Surrogate-model predictions

Task: estimate the estimated r²SCAN+rVV10 result for Fm-3m GeTe(100) on P63/mmc BN(0001).
Answer: work of interfacial separation 0.34 J m⁻²

Q: What does estimated r²SCAN+rVV10 give for Ti8C5(01-12) [R-3m] deposited on RuO2(101) [P42/mnm]?
A: The work of interfacial separation is 4.35 J m⁻².

Q: What does estimated r²SCAN+rVV10 give for Zr3AlN(001) [Cmcm] deposited on GaN(11-20) [P63mc] (remark: this method failed a lab check: work of separation)?
A: The work of interfacial separation is 2.63 J m⁻².

Task: estimate the estimated r²SCAN+rVV10 result for Pd3Te2(010) [Cmcm] deposited on MgAu(110) [Pm-3m].
Answer: work of interfacial separation 1.87 J m⁻²

Q: What does estimated r²SCAN+rVV10 give for WSi2(001) [I4/mmm] deposited on SrSnO3(001) [Pnma] (remark: this method failed a lab check: work of separation)?
A: The work of interfacial separation is 2.51 J m⁻².

Task: estimate the estimated r²SCAN+rVV10 result for ZrNi3(10-10) [P63/mmc] deposited on Ru(10-10) [P63/mmc].
Answer: work of interfacial separation 5.8 J m⁻²

Task: estimate the estimated r²SCAN+rVV10 result for CrB(111) [Cmcm] deposited on ZrH2(101) [I4/mmm].
Answer: work of interfacial separation 2.86 J m⁻²

Task: estimate the estimated r²SCAN+rVV10 result for Im-3m Fe(111) on Cmcm TiSi2(021).
Answer: work of interfacial separation 4.41 J m⁻²

Task: estimate the estimated r²SCAN+rVV10 result for the VN(001)–Sr(001) interface (remark: this method has passed no lab check, and failed one on pairs that react).
Answer: work of separation (WoS) 1.22 J m⁻²

Task: estimate the estimated r²SCAN+rVV10 result for TiGe2(111) [Fddd] deposited on PbZrO3(100) [Pbam] (remark: this method failed a lab check: work of separation).
Answer: work of interfacial separation 0.82 J m⁻²

Task: estimate the estimated r²SCAN+rVV10 result for Ti6O(10-10) [P-31c] deposited on ZnWO4(010) [P2/c] (remark: this method failed a lab check: work of separation).
Answer: work of interfacial separation 2.89 J m⁻²

Task: estimate the estimated r²SCAN+rVV10 result for Pt3Ge2(100) [Pnma] deposited on MgCu2(110) [Fd-3m].
Answer: work of interfacial separation 3.49 J m⁻²